Machine-learning estimates, not calculations

Within estimated r²SCAN+rVV10, body-centered tetragonal In(110) deposited on cubic Ge(100) (remark: this method failed a lab check: work of separation) is found to have a work of separation of 1.4 J/m².

fcc Co(100) deposited on tetragonal Zr$_5$Te$_4$(110) was studied in estimated r²SCAN+rVV10, where its work of separation equals 1.9 J/m².

Within estimated r²SCAN+rVV10, Cmc21 Ag5SbS4(010) on R-3m Sr2NI(10-14) is found to have a work of separation of 0.7 J/m².

Within estimated r²SCAN+rVV10, fcc Al(111) deposited on rhombohedral Sb(01$\bar{1}$5) is found to have a work of separation of 0.8 J/m².

the Sb(0001)/CaO(110) interface was studied in estimated r²SCAN+rVV10 (remark: this method failed a lab check: a work of adhesion's change between two substrates), where its work of separation equals 0.6 J/m².

Within estimated r²SCAN+rVV10, orthorhombic Pd$_7$Se$_4$(010) deposited on C49 ZrSi$_2$(010) is found to have a work of separation of 3.4 J/m².

orthorhombic YGe(111) deposited on fcc Ag(100) was studied in estimated r²SCAN+rVV10, where its work of separation equals 1.8 J/m².

C15 LuIr$_2$(111) deposited on CsCl-type TbZn(111) was studied in estimated r²SCAN+rVV10, where its work of separation equals 4.6 J/m².

cubic La(111) deposited on bcc Nb(100) was studied in estimated r²SCAN+rVV10, where its work of separation equals 2.8 J/m².

Within estimated r²SCAN+rVV10, spinel ZnCr$_2$O$_4$(100) deposited on cubic GaSb(100) is found to have a work of separation of 1.6 J/m².

hexagonal AlB$_2$(10$\bar{1}$1) deposited on tetragonal Zr$_3$Te(101) was studied in estimated r²SCAN+rVV10, where its work of separation equals 2.5 J/m².

Within estimated r²SCAN+rVV10, tetragonal Cu$_2$CdSnS$_4$(001) deposited on orthorhombic SiS$_2$(110) is found to have a work of separation of 0.2 J/m².